These calculated values have been blurred a little, so none is exact

| Crystal | System | Theory | Binding energy (positive if they attract) (between neutral defects) [eV] |
|---|---|---|---|
| silicon | substitutional carbon on the silicon sublattice next to a fluorine interstitial | approximate HSE06 | 0.77 |